Calculated results with some random noise added

zincblende Si$_{0.5}$Ge$_{0.5}$, carbon–hydrogen complex (C$_{\mathrm{Si}}$–H$_{\mathrm{i}}$), ordered alloy phase | approximate DFT-HSE06 (remark: C_Si–H_i(-1) can rearrange into a lower defect; C_Si–H_i can rearrange into a lower defect; C_Si(0) can rearrange into a lower defect) | association energy for C$_{\mathrm{Si}}^{0}$ + H$_{\mathrm{i}}^{-}$ → (C$_{\mathrm{Si}}$–H$_{\mathrm{i}}$)$^{-}$ (positive means attraction) 0.96 eV
4H-SiC, germanium–fluorine complex (Ge$_{\mathrm{Si}}$–F$_{\mathrm{i}}$) | approximate DFT-HSE06 | association energy for neutral pair from neutral constituents (positive means attraction) -0.34 eV
BN [F-43m], As migration by the vacancy mechanism, zinc-blende, on N's site, paired with a vacancy of N, charge +1 | approximate DFT-HSE06 | barrier to long-range migration in three dimensions 7.17 eV
wurtzite ZnO [P6$_{3}$mc, no. 186], sodium–sulfur complex (NaZn–SO) | approximate DFT-HSE06 (remark: a level of Na_Zn may be missing) | association energy for Na$_{\mathrm{Zn}}^{-}$ + S$_{\mathrm{O}}^{0}$ → (Na$_{\mathrm{Zn}}$–S$_{\mathrm{O}}$)$^{-}$ (positive means attraction) 0.1 eV